Estimates for ideal, clean interfaces

{"formula": "rock-salt NbN(100)/hexagonal Li₃P(0001)", "xc": "ML-predicted r²SCAN+rVV10", "remark": "this method failed a lab check: work of separation", "work of separation [J/m2]": 1.04}
{"formula": "orthorhombic SnWO₄(010)/rhombohedral MgB₉N(0001)", "xc": "ML-predicted r²SCAN+rVV10", "work of separation [J/m2]": 0.92}
{"formula": "tetragonal Sr₂ZnN₂(001)/cubic SrCl₂(110)", "xc": "ML-predicted r²SCAN+rVV10", "work of separation [J/m2]": 0.5}
{"formula": "P-3m1 Ta2C(0001) on Fd-3m NdPt2(100)", "xc": "ML-predicted r²SCAN+rVV10", "work of separation [J/m2]": 4.26}
{"formula": "orthorhombic BaAg₂(011)/orthorhombic SrSi₆N₈(110)", "xc": "ML-predicted r²SCAN+rVV10", "remark": "this method failed a lab check: work of separation", "work of separation [J/m2]": 1.8}
{"formula": "anti-ThCr2Si2-type Gd₂BiO₂(001)/orthorhombic In₄Se₃(010)", "xc": "ML-predicted r²SCAN+rVV10", "remark": "this method failed a lab check: work of separation", "work of separation [J/m2]": 1.3}
{"formula": "chalcopyrite-type CuPN₂(110)/rhombohedral YOF(0001)", "xc": "ML-predicted r²SCAN+rVV10", "work of separation [J/m2]": 0.56}
{"formula": "β-TeO₃(011̄2)/orthorhombic AlInN₂(010) [wurtzite (10-10)]", "xc": "ML-predicted r²SCAN+rVV10", "work of separation [J/m2]": 2.34}
{"formula": "Nb(110) on NiGe(111) (MnP structure)", "xc": "ML-predicted r²SCAN+rVV10", "remark": "this method has passed no lab check, and failed one on pairs that react", "work of separation [J/m2]": 3.75}
{"formula": "orthorhombic TlAgTe(001)/orthorhombic AlTaO₄(010)", "xc": "ML-predicted r²SCAN+rVV10", "work of separation [J/m2]": 0.65}
{"formula": "Pnnm Pd2B(010) on R-3m NaScO2(0001)", "xc": "ML-predicted r²SCAN+rVV10", "remark": "this method failed a lab check: work of separation", "work of separation [J/m2]": 0.63}
{"formula": "rhombohedral LiPb(101̄1)/tetragonal Bi₂O₂Se(101)", "xc": "ML-predicted r²SCAN+rVV10", "remark": "this method failed a lab check: work of separation", "work of separation [J/m2]": 1.27}
{"formula": "Cmcm CaAg(010) on Cc Cu2SiS3(010)", "xc": "ML-predicted r²SCAN+rVV10", "remark": "this method failed a lab check: work of separation", "work of separation [J/m2]": 1.57}
{"formula": "Immm Na2PtO2(011) on P-43m Cu3VS4(110)", "xc": "ML-predicted r²SCAN+rVV10", "work of separation [J/m2]": 1.05}
{"formula": "orthorhombic PtGe₂(101)/cubic TmMg(110)", "xc": "ML-predicted r²SCAN+rVV10", "work of separation [J/m2]": 3.14}
{"formula": "Ti₂N(101) covered by Sr(001)", "xc": "ML-predicted r²SCAN+rVV10", "remark": "this method has passed no lab check, and failed one on pairs that react", "work of separation [J/m2]": 1.42}
{"formula": "cubic AuZn(110)/hexagonal Tm(101̄0)", "xc": "ML-predicted r²SCAN+rVV10", "work of separation [J/m2]": 3.14}
{"formula": "tetragonal CuAu(001)/tetragonal Ti₅Te₄(110)", "xc": "ML-predicted r²SCAN+rVV10", "work of separation [J/m2]": 1.55}
{"formula": "cubic YbHg(110)/cubic TiNiSn(110)", "xc": "ML-predicted r²SCAN+rVV10", "remark": "this method failed a lab check: work of separation", "work of separation [J/m2]": 2.42}
{"formula": "P63/mmc C(0001) on I4/mmm Pr2O2Te(101)", "xc": "ML-predicted r²SCAN+rVV10", "remark": "this method failed a lab check: work of separation", "work of separation [J/m2]": 0.31}
{"formula": "hexagonal Mo₂GaC(0001)/TaN(101̄0) [P6̄m2]", "xc": "ML-predicted r²SCAN+rVV10", "work of separation [J/m2]": 3.8}
{"formula": "cubic Fe₃O₄(110)/orthorhombic ScAlN₂(010) [wurtzite (10-10)]", "xc": "ML-predicted r²SCAN+rVV10", "remark": "this method failed a lab check: work of separation", "work of separation [J/m2]": 2.55}
{"formula": "body-centered cubic Ta(100)/hexagonal SrAg₅(101̄0)", "xc": "ML-predicted r²SCAN+rVV10", "work of separation [J/m2]": 2.85}
{"formula": "P-3m1 HfTe2(0001) on P21/m Ta2Se3(10-1)", "xc": "ML-predicted r²SCAN+rVV10", "work of separation [J/m2]": 0.33}